# Predictions of a model fitted to DFT for real and hypothetical materials (not simulated directly)

Within ML-r2SCAN, Mg₇Mn₂Zn₁₄Cu [Cm] is found to have a spectral reflectance R(λ) at 450 nm of 73 %.
Within ML-r2SCAN, AgAu₂Zr [Imm2] is found to have a ρ of 13 g cm⁻³.
Ba₃Al₃NbSi₂O₁₄ [P321] was studied in ML-r2SCAN, where its energy harvesting figure of merit in the optimum orientation equals 4.9 GPa.
Within ML-r2SCAN, Cd₂Si₂Sb₃P [C2] (temperature: 300 K) is found to have a median lifetime of heat-carrying phonons of 81 ps.